Task: estimate the ML-optB86b-vdW result for PbZnCs2 (Cmcm).
Answer: ΔEf -0.2 eV per atom

Q: What does ML-DFT-r2SCAN give for Ba3MgTiWO9 (P63/m)?
A: The ΔEf is -3.1 eV per atom.